K0.5Na0.5SbO3/K0.5Na0.5TaO3 on LaScO3(001) by an ML model of a dielectric-dependent hybrid with spin–orbit coupling (remark: this method failed a lab check) => CBM of K0.5Na0.5TaO3 relative to K0.5Na0.5SbO3 2.13 eV
β-Al0.25In0.5Ga1.25O3/β-Ga0.5Al1.5O3 heterojunction, coherently strained to (010)-oriented β-Al1.25In0.5Ga0.25O3 by an ML model of a dielectric-dependent hybrid with spin–orbit coupling (remark: this method failed a lab check) => CBM of β-Al1.5Ga0.5O3 relative to β-Al0.25In0.5Ga1.25O3 1.72 eV